# A fitted model's guesses for known or invented materials (not simulated directly)

| crystal | symmetry | functional | incompressibility [GPa] |
|---|---|---|---|
| Ir7Pd | P42/n | ML-r²SCAN | 349 |
| tetragonal CaGe2ZnTe4 | #123 | ML-r2SCAN+rVV10 | 51.1 |
| tetragonal Y4Rh3Ag | #123 | ML-r²SCAN | 102 |
| rhombohedral Ta7Zr | #166 | ML-r²SCAN | 181 |
| Ti4Al8Cu3Pd9 | I4/mcm | ML-r²SCAN | 156 |
| orthorhombic Pd3Pb9Se12N | #74 | ML-r2SCAN+rVV10 | 54 |
| rhombohedral IrZr30Sn18Si5 | #166 | ML-r²SCAN | 117 |
| tetragonal Er3Y2Sb2 | #139 | ML-r²SCAN | 63 |
| monoclinic lead metatantalate (PbTa2O6) | #15 | ML-r2SCAN+rVV10 | 138 |
| triclinic Li2CeMoF8 | #2 | ML-r2SCAN+U | 61 |
| orthorhombic ZrMo4W3Se16 | #40 | ML-r2SCAN+rVV10 | 47.0 |
| YNiB4 | P6/mmm | ML-r²SCAN | 201 |